Calculated results with some random noise added

formula & space group & case & method & result \\
\hline
polar orthorhombic HfO2 & - & complex of substitutional La on the Hf sublattice and Zr replacing a Hf atom & approximate HSE06 & transition level above valence band (0/-1) 0.63 eV \\
α-Al2O3 & R-3c & one N atom in place of a host O atom paired with the F-on-O substitution at nearest-neighbour distance & approximate HSE06 & binding energy (attraction positive) for F_O(-1) + N_O(-1) → F_O–N_O(-2) 0.04 eV \\